Surrogate-model predictions for known or invented materials (not simulated directly):

| Crystal | Symmetry | Method | Static dielectric constant κ |
|---|---|---|---|
| GdTiTaO6 | #149 | ML-r2SCAN+U, with HSE06's ε∞ | 37.1 |
| Rb3LiP2O7 | #20 | ML-r²SCAN | 6.6 |
| ZnHgSe2 | #31 | ML-r2SCAN+rVV10 | 15.7 |
| Na2HfMgAg2F14 | #164 | ML-r2SCAN and HSE06 | 6.52 |
| SrCaZn4Te2O12 | #2 | ML-r²SCAN | 13.5 |
| SrGe4O9 | #14 | ML-r²SCAN | 11.4 |
| cuspidine-type Gd4Ga2O9 | - | ML-r2SCAN and HSE06 | 14.5 |
| Zn2UO2(PO4)2 | C2/m | ML-r2SCAN and HSE06 | 9.5 |